| compound | space group | method | r2SCAN-calculated average linear thermal expansivity at T = 300 K [10⁻⁶/K] |
|---|---|---|---|
| CaBeF₄ | I4₁/a, no. 88 | ML-r2SCAN, quasi-harmonic to first order | 15.0 |
| MgZn₂Ir₁₈Pt₃ | R3̄m, no. 166 | ML-r2SCAN, quasi-harmonic to first order | 7.7 |